Values estimated by a neural network:

Task: estimate the ML-r2SCAN+rVV10 and HSE06 result for V₂CuF₁₂ (space group P1̄).
Answer: ε∞ 2.71

Task: estimate the ML-r2SCAN with HSE06's shift result for amorphous S83Zr11Ti6 oxide (remark: a learned potential made the glass; this method failed a lab check).
Answer: estimated E_Tauc 4.52 eV

Q: What does ML-DFT-r2SCAN give for Pt₁₃Sn₃ (space group Amm2)?
A: The G is 52 GPa.

Q: What does ML-r2SCAN+U give for InSe₂ (space group P2₁/c) (remark: without LO-TO splitting)?
A: The highest Γ-point phonon frequency is 234 cm^-1.

Task: estimate the ML-r2SCAN+rVV10 result for P6222 NbSi2(10-11) on P4/nmm BiOF(001) (remark: this method failed a lab check).
Answer: W_sep 0.71 J/m2

Q: What does ML-DFT-HSE06 give for GaKB₂Br₈ (space group R3̄)?
A: The estimated band gap is 4.97 eV.

Task: estimate the ML-r2SCAN+rVV10 result for monolayer Bi2Te3 on Pd(100).
Answer: rigid work of separation 2.42 J/m2

Task: estimate the ML-DFT-r2SCAN result for Si0.57Al0.43O1.254N0.354 glass (remark: a learned potential made the glass).
Answer: energy of formation (E_form) -2.51 eV/atom

Task: estimate the ML-DFT-r2SCAN result for IrFe₄Nb (space group Cm).
Answer: unscreened plasma frequency 3.11 eV

Task: estimate the ML-r2SCAN+rVV10 result for RuSiO₅ (space group C2/c).
Answer: heat of formation -1.69 eV/atom

Task: estimate the ML-DFT-r2SCAN result for a Be₂CdSe₃(010) slab (space group Fdd2).
Answer: surface formation energy 0.41 J/m2

Q: What does ML-r2SCAN+rVV10 give for amorphous germanium-arsenic-tellurium-sulfur (29 at.% Ge, 37 at.% As, 22 at.% Te and 12 at.% S) (remark: a learned potential made the glass)?
A: The elastic modulus (E) is 29.5 GPa.